Surrogate-model predictions

estimated r2SCAN+rVV10 run on hexagonal BaAg5(10-10)/hexagonal zirconium diboride (10-11) finished: work of separation = 1.92 J/m²
estimated r2SCAN+rVV10 run on Pt3Sn(111) on Sr2TiO4(001) (K2NiF4 structure) (remark: this method failed a lab check: a work of adhesion's change between two substrates) finished: work of separation = 1.04 J/m²